Machine-learning estimates, not calculations

InGaZnO4 [P2/m], single Si atom replacing O directly beside the Al_Ga substitutional defect, an ordered alloy by estimated HSE06 => energy gain upon Al_Ga(0) + Si_O(-2) → Al_Ga–Si_O(-2) -0.18 eV
monoclinic hafnium(IV) oxide, vanadium interstitial complexed with a Cu interstitial by surrogate HSE06 => association energy (energy cost of separating the pair) for Cu_i^• + vanadium_i^••• ⇌ (Cu_i–vanadium_i)^•••• -0.21 eV
bulk 2H-MoS2, complex of a Sb atom occupying a Mo site and a Zn_Mo substitution by ML-predicted HSE06 => binding energy at E_F = mid-gap -0.3 eV
4H-SiC, Sn substituting for C paired with a vacant C site by ML-estimated HSE06 => fixed-charge binding energy (q = -1) 2.51 eV
zinc-blende SiGe, Bi on Si's site next to P on Ge's site, an ordered alloy by ML-estimated HSE06 => binding energy (positive if they attract) (between neutral defects) 1.07 eV
diamond-cubic Ge, nearest-neighbour pair of interstitial O and substitutional Te on the Ge site by ML-predicted HSE06 => binding energy in the neutral charge state 0.11 eV
bixbyite In2O3, nearest-neighbor pair of Sc replacing an In atom and F replacing an O atom by surrogate HSE06 => binding energy (positive if they attract) (F_O(+1) + Sc_In(0) → F_O–Sc_In(+1)) 0.12 eV
monoclinic Ga2O3, B_Ga-V_O pair by estimated HSE06 => complex binding energy, B_Ga(0) + v_O(0) → B_Ga–v_O(0) 0.08 eV
wurtzite AlN, vacancy of Al next to interstitial Li by ML-predicted HSE06 => binding energy evaluated at mid-gap 3.84 eV
diamond cubic Si [Fd-3m], vanadium (V, which isn't a vacancy) on Si's site next to interstitial Si by estimated HSE06 => E_b for (vanadium_Si–Si_i)′ formed from vanadium_Si′ + Si_i^{×} (positive if bound) 2.06 eV
diamond, interstitial Fe next to interstitial H by ML-estimated HSE06 => energy gain upon Fe_i(+1) + H_i(0) → Fe_i–H_i(+1) 1.93 eV
bixbyite Sc2O3, carbon in place of one oxygen atom next to substitutional niobium on the scandium sublattice by estimated HSE06 => binding energy (positive if they attract) (C_O(-2) + Nb_Sc(0) → C_O–Nb_Sc(-2)) 0.81 eV
MgO [Fm-3m], F on O's site next to interstitial O by ML-predicted HSE06 => Fermi-level-dependent binding energy at the valence band's top -0.61 eV
ceria (CeO2) [Fm-3m], first-neighbour pair formed by the I_O substitutional defect and the Sc-on-Ce substitution by ML-estimated HSE06 => binding energy for all-neutral constituents 3.87 eV
zinc-blende GaAs [F-43m], Ge_Ga-Be_i pair by surrogate HSE06 => binding energy for E_F pinned at the conduction band's bottom 0.27 eV
HfZrO4 [Pc], substitutional Al on the Hf sublattice paired with the Zr vacancy, an ordered alloy by surrogate HSE06 => binding energy (attraction positive) for Al_Hf(-1) + v_Zr(0) → Al_Hf–v_Zr(-1) 0.88 eV
2H-WSe2 [P63/mmc], Fe_W-V_Se complex by surrogate HSE06 => binding energy (attraction positive) for Fe_W(-2) + v_Se(0) → Fe_W–v_Se(-2) 0.42 eV
β-Si3N4, Ga on the N sublattice in the first coordination shell of a single O interstitial by estimated HSE06 => binding energy (positive if they attract) (Ga_N(0) + O_i(-1) → Ga_N–O_i(-1)) 2.55 eV
cubic BAs, complex of Y in place of one B atom and the B vacancy by estimated HSE06 => fixed-charge binding energy (q = +1) 1.12 eV
HfSiO4 [I41/amd], N on O's site next to Sb on Hf's site by ML-estimated HSE06 => binding energy for N_O(0) + Sb_Hf(+1) → N_O–Sb_Hf(+1) 0.4 eV
alpha-Al2O3 [R-3c], Be-on-Al substitution and a single Ni interstitial on neighbouring sites by estimated HSE06 => binding energy in the neutral charge state 4.37 eV
quartz (SiO2) [P3221], Te at a site normally held by O as a nearest neighbour of F at an interstitial site by ML-predicted HSE06 => binding energy (positive if they attract) (between neutral defects) 2.44 eV
wurtzite GaN [P63mc], Be_Ga-Ga_i complex by surrogate HSE06 => binding energy associated with Be_Ga(-1) + Ga_i(+3) → Be_Ga–Ga_i(+2) 4.18 eV
CuAu-I ordered InGaAs2 [P-4m2], complex of the Ta_In substitutional defect and the Mn-on-Ga substitution at nearest-neighbour separation, an ordered alloy by ML-HSE06 => binding energy of the pair in charge state +1 0.6 eV
bixbyite Y2O3, Se_O-O_i complex by ML-predicted HSE06 => binding energy (positive if they attract) (Se_O(0) + O_i(-2) → Se_O–O_i(-2)) 0.36 eV
zinc-blende AlAs [F-43m], W at a site normally held by Al next to Mn on the Al sublattice by surrogate HSE06 => equilibrium binding energy at mid-gap 0.56 eV
quartz-type GeO2, Be_Ge-C_O pair by ML-predicted HSE06 => binding energy for Be_Ge(-1) + C_O(+2) → Be_Ge–C_O(+1) 4.92 eV
litharge-type SnO, beryllium atom at an interstitial site beside silicon substituting for tin by estimated HSE06 => fixed-charge binding energy (q = +2) 0.47 eV
cubic BN, single P atom replacing N adjacent to C on the N sublattice by surrogate HSE06 => binding energy of the +1 complex 1.43 eV
tetragonal SrTiO3, first-neighbour pair formed by a single La atom replacing Sr and substitutional Ta on the Ti site by ML-HSE06 => binding energy of the +2 complex -0.18 eV
anatase TiO2, Cr at an interstitial site next to the Ca-on-Ti substitution by ML-predicted HSE06 => binding energy (positive if they attract) (between neutral defects) 4.54 eV
sphalerite (ZnS), Cl_i defect immediately neighbouring Cl at an interstitial site by estimated HSE06 => binding energy associated with Cl_i(0) + Cl_i(0) → Cl_i–Cl_i(0) 1.27 eV